Approximate values from a learned model for materials that may not exist (not simulated directly)

Formula, Symmetry, Theory, A_U
Nb₂CoS₆, "C2/m, no. 12", ML-r²SCAN+rVV10, 6
Mg2Pt5In, Pbam, ML-r²SCAN, 0.4